Rough figures, taken from calculations and perturbed at random

approximate HSE06 run on 4H-SiC (P63mc), interstitial F neighboring Si on the C site (F_i–Si_C) finished: binding energy (positive if they attract) (Si_C(0) + F_i(+1) → Si_C–F_i(+1)) = 1.68 eV
approximate HSE06 run on polar orthorhombic HfO2 (Pca21), Ti incorporated on the Hf sublattice neighboring N incorporated on the O sublattice (Ti_Hf–N_O) (remark: some electrons of N_O–Ti_Hf(-6) may be the host's own; N_O–Ti_Hf(-6) may not be converged) finished: binding energy (positive if they attract) (N_O(-1) + Ti_Hf(-2) + 3 e⁻ → N_O–Ti_Hf(-6)) = -0.28 eV
approximate HSE06 run on Al2O3 (C2/m), Li interstitial migration, θ-phase, charge state +1 finished: migration barrier (along [0 1 0]) = 0.38 eV